In place of calculations or measurements, all entries below give a machine-learned model's estimate of what the named method would yield. Some random noise has been added.

For a system consisting of N on the Ge sublattice at the buried interface of Pt2Ga3-covered Ge(001) (remark: an idealized interface), the estimated r2SCAN segregation energy (minimum dopant energy over interface sites minus its energy within the semiconductor) is -1.8 eV.
Estimated HSE06 predicts the total association energy (energy released when the vacancy and all dopants come together, all species neutral) for a dopant-vacancy complex of composition Si3SV in germanium to be 1.8 eV.
Note on the Ru_i defect held at a vacancy whose nearest neighbours include four Zn in silicon: sequential binding energy (energy with which the preformed neutral cluster holds one further neutral interstitial) with estimated HSE06 is 2.4 eV.
The entry for Ru(0001) in contact with tetragonal zirconia-type HfO2(001) across an interface containing F at 2/3 monolayer coverage (remark: this method failed a lab check: a work of adhesion's change between two substrates) records the estimated r2SCAN+rVV10 relaxed separation work as 1.75 J/m².
The estimated HSE06 functional places the sequential binding energy (energy with which the preformed neutral cluster holds one further neutral interstitial) for the B interstitial held at a vacancy with one Al on neighbouring lattice sites in silicon at 6.1 eV.
Note that the estimated r2SCAN+rVV10 work of separation (relaxed, with the impurity staying on whichever surface gives the lower energy) for the Pd(001)/BaO-ended cubic perovskite-type BaTiO3(001) stack with 0.30 ML of S between the layers (remark: this method failed a lab check: a work of adhesion's change between two substrates) is about 0.7 J/m².
Result for the B-on-Ge substitution where NiSi2 (fluorite type) meets Ge(110) (remark: an idealized interface), estimated r2SCAN level, segregation energy (dopant energy at the best interface site minus that inside the semiconductor): about -0.14 eV.
For one Ti atom in place of a host Zn atom in the first coordination shell of one Mn atom in an interstitial position in ZnO (P63mc), the neutral-pair binding energy at the estimated HSE06 level of theory is 0.79 eV.
With the estimated HSE06 functional, the pairwise binding energy for Li at an interstitial site next to As at a site normally held by O in GeO2 (P42/mnm) (remark: all defects neutral) works out to about 1.8 eV.
Next is one Mn atom in an interstitial position next to the Li_i defect in Ga2O3 (C2/m), where estimated HSE06 puts the pairing energy (isolated neutral defects minus neutral pair, positive if bound) at 0.71 eV.
In the case of the defect in germanium made by adding an interstitial Ru atom to the SV complex, the sequential binding energy (energy with which the preformed neutral cluster holds one further neutral interstitial) from estimated HSE06 is about 3.4 eV.
Using estimated r2SCAN, we find that the relaxed work of separation for Pd(111) in contact with tugarinovite-type MoO2(-101) across an interface containing 0.85 ML of C (remark: not checked against measurements) is 0.4 J/m2.
For the Pt(111)-on-O-ended delafossite-type PtCoO2(0001) interface carrying S at a coverage of 0.86 ML (remark: not checked against measurements), the estimated r2SCAN relaxed interfacial work of separation is about 0.1 J/m².
Estimated relaxed separation energy per unit area for the Ca(111)/rock salt-type TiN(110) boundary decorated with a sheet density of 6.9e14 H atoms per cm² (remark: this method has passed no lab check, and failed one on pairs that react) (estimated r2SCAN+rVV10): 2.8 J/m2.
